These calculated values have been blurred a little, so none is exact

Formula	Symmetry	System	Functional	Remark	Result
cubic Ta	Im-3m	tantalum-vacancy-assisted migration of tantalum-site silicon, bcc	approximate r2SCAN	-	migration barrier (in all three dimensions) 1.15 eV
monoclinic HfZrO4	Pc	B_i diffusion, ordered ferroelectric, charge state -1	approximate r2SCAN	-	migration barrier (along [0 0 1]) 1.43 eV
monoclinic Ga2O3	C2/m	Al_i diffusion, β-phase, charge state +3	approximate r2SCAN	-	migration barrier (along [0 0 1]) 0.42 eV
CaF2	Fm-3m	Ti migration by the interstitial mechanism, fluorite-type, charge +2, unpaired electrons: 2	approximate r2SCAN	-	migration barrier (in all three dimensions) 3.66 eV
orthorhombic Si2N2O	Cmc2_1	nitrogen-vacancy-assisted migration of nitrogen-site fluorine, orthorhombic, charge state +3	approximate r2SCAN	r2SCAN's barrier changed by -0.31 eV from the smaller supercell to the larger, so it may not be converged in the cell's size; The guest and the vacancy have formal charges of one sign, so they may repel, and be kept together only by the definition; At the highest saddle the closed shell isn't the lowest electronic state	migration barrier (along [0 1 0]) 4.14 eV
tetragonal TiO2	P4_2/mnm	Br_i diffusion, rutile, charge state -1	approximate r2SCAN	In r2SCAN another form that isn't compact lies up to 0.2 eV below the one that the barrier counts from; The lowest form's or the saddle's largest moves, in the smaller cell and then in HSE06, add up to over 0.8 Å, so HSE06's value is less sure	migration barrier (in all three dimensions) 1.25 eV
tetragonal SrTiO3	I4/mcm	Mn_i diffusion, tetragonal, charge state +2, unpaired electrons: 3	approximate r2SCAN	If the spin changes on the way, to 5 unpaired electrons, the barrier in r2SCAN in the smaller cell could be as low as 1.53 eV	migration barrier (in all three dimensions) 1.17 eV
cubic CdTe	F-43m	K_i diffusion, zinc-blende, charge state +1	approximate r2SCAN	-	migration barrier (in all three dimensions) 0.93 eV
YF3	Pnma	Pd migration by the interstitial mechanism, orthorhombic, charge +2, unpaired electrons: 2	approximate r2SCAN	If the spin changes on the way, to 0 unpaired electrons, the barrier in HSE06 could be as low as 1.63 eV	migration barrier (along [0 1 0]) 1.71 eV
MgO	Fm-3m	Br migration by the interstitial mechanism, rock-salt, charge +1	approximate r2SCAN	The lowest form's or the saddle's largest moves, in the smaller cell and then in HSE06, add up to over 0.8 Å, so HSE06's value is less sure	migration barrier (in all three dimensions) 1.98 eV
rhombohedral Al2O3	R-3c	Ar_i diffusion, corundum, charge state 0	approximate r2SCAN	The lowest form's or the saddle's largest moves, in the smaller cell and then in HSE06, add up to over 0.8 Å, so HSE06's value is less sure	migration barrier (within the (0 0 1) plane) 1.11 eV
cubic In2O3	Ia-3	Na_i diffusion, bixbyite, charge state +1	approximate r2SCAN	-	migration barrier (in all three dimensions) 1.16 eV